Machine-learning estimates for known or invented materials

When monoclinic USr2K3S6 (space group C2/m) is calculated with ML-hybrid DFT (HSE06), the estimated bandgap is 2.88 eV.
We ran ML-r2SCAN+rVV10 on monolayer phosphorene in contact with graphite and found that its Wad (unrelaxed) is 0.34 J/m^2.
When the SrHfO3/LaScO3 heterojunction on KTaO3(001) is calculated with an ML model of a dielectric-dependent hybrid + spin-orbit coupling (remark: this method failed a lab check), the valence band step from the second layer to the first layer is -0.56 eV.
We ran ML-hybrid DFT (HSE06) on the (10-1) surface of Li2HfMoO6 (space group Pc) (from the bulk band edges) and found that its ionization energy is 8.55 eV.
We ran ML-HSE06 + spin-orbit coupling on the AlGaN (43.75% Al)/ZnO heterojunction on GaN(0001) (remark: this method failed a lab check) and found that its valence band step from the second layer to the first layer is -0.38 eV.
We ran ML-r2SCAN+rVV10 with HSE06 band edges on trigonal ZrS2 (0001)/tetragonal Ba3SiO5 (001), coincidence cell 3 and found that its valence band step from the substrate to the film is -0.52 eV.
We ran ML-DFT (r2SCAN) on LaY4Ta6Cr7Cu5 (space group P42/mmc) and found that its K0 is 97 GPa.
We ran ML-r2SCAN+rVV10 with HSE06 band edges on P4/mmm TiAl(001) on R-3m KYS2(0001) (remark: this method failed a lab check) and found that its n-type Schottky barrier is 2.98 eV.
When TaO1.52N0.65/Si is calculated with ML-r2SCAN with hybrid band edges (remark: a learned potential made the glass; this method failed a lab check), the conduction band step from the semiconductor to the insulator is 0.21 eV.
When a N substitutional on O (N_O) in monoclinic C10H12La2O16 (space group P2_1/c) is calculated with ML-r2SCAN+rVV10 with HSE06 band edges (remark: further charges may be stable), the acceptor ionization energy (1-/0) is 3.42 eV.
When triclinic CoV7Be2B14 (space group P-1) is calculated with ML-DFT (r2SCAN) (remark: without LO-TO splitting), the highest Γ-point phonon frequency is 939 cm-1.
When MnAu2Sn3 (space group P-4m2) is calculated with ML-DFT (r2SCAN), the rigidity modulus is 20.8 GPa.